Estimates, from a fitted model

For each compound: ML-estimated band gap [electronvolts]; ML-estimated rigidity modulus [gigapascals]; ML-estimated mean atomic volume [Å³]; ML-estimated thermal conductivity [W/(m K)]; ML-estimated incompressibility [gigapascals]
GaAs0.99N0.01 = 1.31 46.8 22.5 22.2 74
LiFe3I2O4 = 1.56 21.1 17.61 3.89 49.0
Mg2As0.12P1.88O7 = 7.91 64 10.89 4.30 117
RbLiSMoO3 = 3.10 10.8 19.89 1.53 20.8
HoCoSO = 1.13 46.6 15.16 3.49 101
Te0.5S0.5 = 1.38 12.4 27.7 1.91 17.0
Al1.8Sb0.2Te0.15 = 1.12 31.6 21.1 21.0 64
Na4(ZrSe5)3 = 1.71 14.5 25.2 1.18 29.5
Ge2Sb3Cl3O7 = 3.81 17.1 18.77 1.55 23.3
BiI2.7Cl0.3 = 1.80 7.1 41.4 0.391 12.9
HfZn2H12O6F8 = 6.84 17.3 9.09 1.32 38.4
DyGa3S6 = 2.77 26.5 21.5 1.20 54
Br2CuSbS3 = 1.47 10.4 26.0 0.92 19.9
Ga0.27CuIn0.73Se2 = 1.13 23.7 23.6 3.25 59
Cd3Er2(PO4)4 = 5.02 44.4 12.28 2.26 100
Ba3LaAs3O12 = 5.02 35.5 15.79 1.69 77
Pb2Ti4S8.64Se0.36F2 = 1.19 27.1 19.36 0.97 57
PrLiTe2O8 = 3.46 45.3 13.00 2.59 97
Ag6P0.92As0.08S5Cl = 2.06 10.8 21.0 0.244 43.9
Sr3In2Cl2O5 = 3.67 38.4 17.02 2.56 85
Tl3GaS2 = 1.19 11.0 26.7 1.07 25.4
Gd0.75Ce2.25Ag0.81SnS7 = 1.76 29.7 23.1 0.83 67
ZnSn0.85Cu2Si0.15S4 (I-4) = 1.65 31.0 19.66 3.42 75
Cs2PbI5Br = 1.71 5.5 44.6 0.267 10.8
KBi0.85Sb0.15S2O8 = 3.91 22.2 14.04 1.42 36.2
CsLa(TeO3)2 = 3.72 18.5 19.15 1.07 33.6
Cu2ZnSn0.4Ge0.6S4 = 1.84 32.3 19.24 2.78 78
Dy0.09Y0.91VO4 = 3.73 52 13.35 8.4 132
Ag2SiS3 = 2.77 15.8 21.0 0.274 54
GeSb4Se7 = 0.79 21.1 26.2 0.73 42.7
Eu2CI2 = 1.11 13.0 31.9 1.36 23.1
Co3As2Cl2O13 = 3.61 22.6 13.70 2.23 40.0